Within ML-r2SCAN+rVV10, Hf4FeSbO (Cmcm) is found to have a magnetic polarization J of 0.007 T. CuNi3P3 (Pbca) was studied in ML-r2SCAN+rVV10, where its magnetic polarization J equals 0.019 T. Within ML-r2SCAN, Ni2AsSn (Fm-3m) is found to have a magnetic polarization J of 0.040 T. Within ML-r2SCAN, Nb3Mo3Ir2 (R32) is found to have a magnetic polarization J of 0.035 T. Within ML-r2SCAN, Sc3CrPd12 (Pm) is found to have a magnetic polarization J of 0.011 T. W3Re2O16 (P-1) was studied in ML-r2SCAN+U, where its magnetic polarization J equals 0.002 T. Within ML-r2SCAN+rVV10, CrTaTe4 (C2/m) is found to have a magnetic polarization J of 0.041 T. Within ML-r2SCAN+U, ScGa3Ni2Rh2O11 (Cmm2) is found to have a magnetic polarization J of 0.003 T.